Neither calculated nor measured, every value below is a machine-learned model's estimate of what the named method would find. Some random noise has been added.

ML-predicted HSE06 puts the pair binding energy for the Zr_i defect adjacent to the P-on-Hf substitution in hafnon, HfSiO4 (remark: all defects neutral) at about 6.4 eV.
In this work, the pairwise binding energy for a complex of Al at an interstitial site and the Cl-on-Te substitution at nearest-neighbour separation in zinc-blende ZnTe (remark: all defects neutral) at the ML-predicted HSE06 level is 1.1 eV.
At the ML-predicted r2SCAN level, the energy of segregation (dopant at the optimal interface site minus dopant in the semiconductor) for an interface between TiAl2 (relaxed from COD 1528043) and Si(111) containing Te on the Si sublattice (remark: an idealized interface) is -1.6 eV.
If ML-predicted r2SCAN is used for Y(0001) on TaN(10-11) (ε-TaN structure) with 7.2 atoms/nm² of S trapped beneath the film (remark: not checked against measurements), the resulting work of separation (relaxed, with the impurity staying on whichever surface gives the lower energy) is 2.6 J/m².
With the ML-predicted HSE06 functional, the defect-pair binding energy (all species neutral, positive for attraction) for the B monovacancy paired with substitutional Y on the B site at nearest-neighbour distance in bulk hexagonal BN works out to 3.39 eV.
What does ML-predicted r2SCAN give for the interface segregation energy (referenced to the dopant inside the semiconductor, negative if the best interface site attracts it) of the amorphous Al2Ti2O7/Si(001) interface with interstitial Ru (remark: an idealized interface; a learned potential made the glass)? about -0.2 eV.
The predicted work of separation (relaxed separated slabs minus the joined interface, per unit area, with the impurity on its preferred side) for Na(110) bonded to SnO(001) (litharge structure) with Al at a coverage of 1.00 ML in between (remark: this method failed a lab check: a work of adhesion's change between two substrates), using ML-predicted r2SCAN+rVV10, is about 0.2 J/m2.
The entry for the Au(111)/rock salt-type TiN(001) stack with S impurities at 5.6e14 cm⁻² between the layers (remark: not checked against measurements) records the ML-predicted r2SCAN interfacial work of separation (both surfaces relaxed, impurity retained by the one that binds it more strongly) as 0.9 J/m².
For interstitial Nb at the interface that Si(001) forms with Ag3Sn (relaxed from COD 9011118) (remark: an idealized interface), the segregation energy (dopant energy at the best interface site minus that inside the semiconductor) at the ML-predicted r2SCAN level of theory is about -1.5 eV.
Within ML-predicted r2SCAN+rVV10, the relaxed interfacial work of separation for the Cr(110)/Na2O(111) (antifluorite structure) stack with S at 0.88 monolayer coverage between the layers (remark: this method failed a lab check: a work of adhesion's change between two substrates) comes to about 0.6 J/m2.
The segregation energy per dopant atom that ML-predicted r2SCAN assigns to the Ti2Ga3 (relaxed from COD 1522704)/Si(001) interface with a substitutional C atom (remark: an idealized interface) is -1.1 eV.
Evaluating the pairwise binding energy for the nearest-neighbour pair of the Cu_Al substitutional defect and N on the O sublattice in θ-Al2O3 (remark: all defects neutral) with ML-predicted HSE06 gives 1.6 eV.
Our ML-predicted HSE06 estimate of the pair binding energy (neutral charge states, negative if unbound) for the 1NN complex of the Sr-on-Ti substitution with substitutional Fe on the Ti site in TiO2 (P42/mnm) is 0.6 eV.
[ML-predicted HSE06] The defect binding energy (pair and separate parts all uncharged, positive means bound) for an extra Ag atom between lattice sites in the first coordination shell of the As-on-Te substitution in zinc-blende CdTe is 1.7 eV.
The ML-predicted r2SCAN prediction for the interface segregation energy of N on the Si sublattice in the interfacial region of Pb/Si(001) (remark: an idealized interface) is about -1.4 eV.
For a system consisting of the nearest-neighbour pair of the Bi_Ge substitutional defect and Ta occupying one Ge site in SiGe, ordered as zinc blende (the real alloy is random), the ML-predicted HSE06 complex binding energy (sum of the two neutral formation energies minus that of the neutral pair) is about 0.5 eV.
Property: segregation energy (energy change on moving the dopant from inside the semiconductor to its most stable interface site); system: VGe2 (CrSi2 type) on Si(111) with Te on the Si sublattice at the interface (remark: an idealized interface); ML-predicted r2SCAN value: -2.0 eV.
The entry for the dopant-decorated vacancy Bi3V in silicon after capturing the Co_i defect records the ML-predicted HSE06 interstitial binding energy (relative to the existing neutral cluster and a distant neutral interstitial, positive if bound) as about 1.3 eV.
